Surrogate-model predictions

{"formula": "Pm-3m VTc(110) on Fm-3m ZrO2(110)", "xc": "surrogate r2SCAN+rVV10", "remark": "this method failed a lab check: work of separation", "work of separation (WoS) [J m⁻²]": 2.19}
{"formula": "L12 VRh3(110)/NaTl-type LiGa(111)", "xc": "surrogate r2SCAN+rVV10", "work of separation (WoS) [J m⁻²]": 3.26}
{"formula": "hexagonal MnSb(10-11)/tetragonal K2MgH4(001)", "xc": "surrogate r2SCAN+rVV10", "remark": "this method failed a lab check: work of separation", "work of separation (WoS) [J m⁻²]": 0.48}
{"formula": "hexagonal MoC(10-10)/orthorhombic FeSe2(010)", "xc": "surrogate r2SCAN+rVV10", "remark": "this method failed a lab check: work of separation", "work of separation (WoS) [J m⁻²]": 1.45}
{"formula": "cubic NbC(100)/rutile IrO2(100)", "xc": "surrogate r2SCAN+rVV10", "work of separation (WoS) [J m⁻²]": 2.96}
{"formula": "Pm-3m ScRh3(100) on I41md TaP(103)", "xc": "surrogate r2SCAN+rVV10", "work of separation (WoS) [J m⁻²]": 4.42}
{"formula": "rhombohedral Ni3S2(10-11)/tetragonal CuAl2(101)", "xc": "surrogate r2SCAN+rVV10", "work of separation (WoS) [J m⁻²]": 1.86}
{"formula": "cubic DyH2(111)/tetragonal Ta2Ni(110)", "xc": "surrogate r2SCAN+rVV10", "work of separation (WoS) [J m⁻²]": 2.96}
{"formula": "monoclinic InTaO4(110)/hexagonal AlN(10-10)", "xc": "surrogate r2SCAN+rVV10", "work of separation (WoS) [J m⁻²]": 2.1}
{"formula": "C15 YRh2(100)/monoclinic AlGa3N4(010) [wurtzite (11-20)]", "xc": "surrogate r2SCAN+rVV10", "remark": "this method failed a lab check: work of separation", "work of separation (WoS) [J m⁻²]": 2.48}
{"formula": "CoAl(110) coating on Sr2TiO4(001) (K2NiF4 structure)", "xc": "surrogate r2SCAN+rVV10", "remark": "this method failed a lab check: a work of adhesion's change between two substrates", "interfacial cleavage energy [J m⁻²]": 0.94}
{"formula": "fluorite-type NiSi2(110)/orthorhombic Ge2ON2(100)", "xc": "surrogate r2SCAN+rVV10", "remark": "this method failed a lab check: work of separation", "work of separation (WoS) [J m⁻²]": 2.47}
{"formula": "cubic LaPb3(100)/rhombohedral RbLaO2(0001)", "xc": "surrogate r2SCAN+rVV10", "remark": "this method failed a lab check: work of separation", "work of separation (WoS) [J m⁻²]": 0.38}
{"formula": "hexagonal HfB2(11-20)/rhombohedral Pt3Te4(0001)", "xc": "surrogate r2SCAN+rVV10", "work of separation (WoS) [J m⁻²]": 1.55}
{"formula": "P6/mmm LaZn5(10-10) on Pbam Ti9Se2(010)", "xc": "surrogate r2SCAN+rVV10", "work of separation (WoS) [J m⁻²]": 2.03}
{"formula": "monoclinic HfTe3(001)/tetragonal MnPd(001)", "xc": "surrogate r2SCAN+rVV10", "work of separation (WoS) [J m⁻²]": 2.08}
{"formula": "Ce(111) on SiO2(100) (rutile structure)", "xc": "surrogate r2SCAN+rVV10", "remark": "this method failed a lab check: a work of adhesion's change between two substrates", "interfacial cleavage energy [J m⁻²]": 1.28}
{"formula": "Pu2C3-type Y2C3(100)/cubic FeRh(100)", "xc": "surrogate r2SCAN+rVV10", "work of separation (WoS) [J m⁻²]": 2.55}
{"formula": "tetragonal ZnSnAs2(100)/defect chalcopyrite ZnIn2Se4(100)", "xc": "surrogate r2SCAN+rVV10", "work of separation (WoS) [J m⁻²]": 1.33}
{"formula": "fcc Pt(111)/rhombohedral KYS2(10-14)", "xc": "surrogate r2SCAN+rVV10", "remark": "this method failed a lab check: work of separation", "work of separation (WoS) [J m⁻²]": 1.33}
{"formula": "trigonal NiTe2(0001)/tetragonal YPO4(110)", "xc": "surrogate r2SCAN+rVV10", "remark": "this method failed a lab check: work of separation", "work of separation (WoS) [J m⁻²]": 0.29}
{"formula": "tetragonal Nb5Te4(100)/cubic Sc3InN(110)", "xc": "surrogate r2SCAN+rVV10", "work of separation (WoS) [J m⁻²]": 1.08}
{"formula": "hexagonal La(0001)/orthorhombic Ru5Si3(010)", "xc": "surrogate r2SCAN+rVV10", "work of separation (WoS) [J m⁻²]": 3.58}
{"formula": "orthorhombic Si2N2O(100)/orthorhombic YAlO3(001)", "xc": "surrogate r2SCAN+rVV10", "work of separation (WoS) [J m⁻²]": 3.65}